C4H16Br2CuN4O8 (P-1) by ML-r2SCAN+rVV10 => hole mass 18.9 m_e
amorphous Si68Y16Mg16 oxide by ML-r2SCAN (remark: a learned potential made the glass) => predicted gap with tail states 4.63 eV
Sr6Zn11GeSe6S12 (P1, No. 1), (-121) surface by ML-r2SCAN+rVV10 => surface energy 0.62 J/m2
Sb in Ni at 650 K by ML-r2SCAN => free energy of segregation to grain boundaries -0.74 eV
Li(110) bonded to wurtzite-structured ZnO(10−10) by ML-r2SCAN+rVV10 (remark: this method failed a lab check) => work of separation 1.84 J/m²
NiPd4 (I4/m, No. 87) by ML-PBEsol => phonon-limited resistivity at 300 K 7.7 μΩ cm
HfMn2Co8B7 (Pm-3n, No. 223), (211) surface by ML-r2SCAN => surface energy 2.75 J/m2
Ga2AsP(100) [zincblende (110)] on top of RbLuO2(0001) by ML-r2SCAN+rVV10 with HSE06 band edges => valence offset (film less substrate) -0.48 eV